Surrogate-model predictions for real and hypothetical materials (not calculations).

[ML-r2SCAN+rVV10] InSnAs (I4mm): DOS(EF) = 0.346 per eV per atom
[ML-r2SCAN+rVV10] tetragonal AlW₂P₃ (P4̄n2): DOS(EF) = 0.272 per eV per atom
[ML-r2SCAN+rVV10] orthorhombic ordered LaSb₀.₈P₀.₂ (Immm): DOS(EF) = 0.073 per eV per atom
[ML-r2SCAN+rVV10] tetragonal Sn₃Pb (P4̄m2): DOS(EF) = 0.074 per eV per atom